# Neural-network predictions for materials that may not exist (not simulated directly)

| Crystal | Functional | Remark | Predicted Tauc optical gap [eV] |
|---|---|---|---|
| 70Nb$_2$O$_5$·30Ta$_2$O$_5$ glass | ML-r2SCAN with HSE06's shift | a learned potential made the glass; this method failed a lab check | 4.21 |